Machine-learning estimates, not calculations

When I interstitial in charge state -1 in BN (hexagonal) is calculated with ML-estimated r2SCAN, the migration barrier is 0.23 eV.